According to ML-r2SCAN+rVV10, CuAu(101) on Mo2B(101) (CuAl2 structure) (remark: this method failed a lab check) has a work of separation of 3.5 J/m².

According to ML-r2SCAN, LiTa26Cr6Ga2 (P4mm) has an energy of formation of 0.0 eV/atom.

According to ML-r2SCAN+rVV10, niobium tungsten lanthanum oxide glass (Nb0.73W0.17La0.1O2.485) (remark: a learned potential made the glass) has a Young's modulus of 53 GPa.

At the ML-r2SCAN+rVV10 level, GaNaBr6 (No. 4) shows an energy of formation of -0.9 eV/atom.